Estimated by a model fitted to DFT

At the estimated r2SCAN level, interstitially diffusing In [+1] in SiC (4H) shows an energy barrier for diffusion (excluding formation) of 2.21 eV.